Estimated by a model fitted to DFT

ML-estimated HSE predicts that interstitial Ru diffusion in garnet YAG (charge state +2) has a migration barrier of 1.46 eV.

ML-estimated r²SCAN predicts that Ta migration by the interstitial mechanism in YOF in R-3m (rhombohedral, charge +3) has a migration barrier of 1.75 eV.